Machine-learning estimates for real and hypothetical materials (not calculations)

Q: What does ML-HSE give for a F_S center in FeAg2GeS4 (space group I-42m, #121) (remark: further charges may be stable)?
A: The ε(+/0) − E_v is 1.05 eV.

Q: What does ML-r²SCAN with HSE06 band edges give for Cl on O's site in Ba3W2O9 (space group R-3c) (remark: further charges may be stable)?
A: The ε(+/0) − E_v is 3.67 eV.

Task: estimate the ML-DD-RSH-CAM result for a V_O center in TiMnLa2O6 (space group P2_1/c, #14) (remark: further charges may be stable).
Answer: ε(+/0) − E_v 3.09 eV

Task: estimate the ML-DD-RSH-CAM result for La on Ca's site in CaMgSi (space group Pnma) (remark: further charges may be stable).
Answer: ε(+/0) − E_v 0.22 eV

Task: estimate the ML-r²SCAN+rVV10 with HSE06 band edges result for a Nb_Te center in HgCdBe2CaTe5 (space group P-3, #147) (remark: further charges may be stable).
Answer: ε(+/0) − E_v 0.55 eV

Q: What does ML-DD-RSH-CAM give for a V_As center in Sr5Si2As6 (space group Pbam, #55) (remark: further charges may be stable)?
A: The ε(+/0) − E_v is 0.77 eV.

Q: What does ML-r²SCAN with HSE06 band edges give for a N_O center in Ag10Si4O13 (space group P-1, #2) (remark: further charges may be stable)?
A: The ε(+/0) − E_v is 0.11 eV.

Q: What does ML-r²SCAN with HSE06 band edges give for a Zn_Sr center in ZnSr5O6 (space group C2/m, #12) (remark: further charges may be stable)?
A: The ε(+/0) − E_v is 0.96 eV.

Q: What does ML-HSE give for a Si_i center in ordered Sn0.5Si3.5N5 (space group Pc, #7) (remark: further charges may be stable)?
A: The ε(+/0) − E_v is 2.75 eV.

Q: What does ML-r²SCAN+rVV10 with HSE06 band edges give for an Al_i center in BAlAs2 (space group R3m, #160) (remark: further charges may be stable)?
A: The ε(+/0) − E_v is 1.35 eV.

Task: estimate the ML-r²SCAN with HSE06 band edges result for a V_O center in Na3NbO4 (trisodium niobate) (space group I-43m, #217) (remark: further charges may be stable).
Answer: ε(+/0) − E_v 4.09 eV

Task: estimate the ML-r²SCAN with HSE06 band edges result for Ti on Ta's site in Ba4Ta2O9 (space group P63/m) (remark: further charges may be stable).
Answer: ε(+/0) − E_v 1.33 eV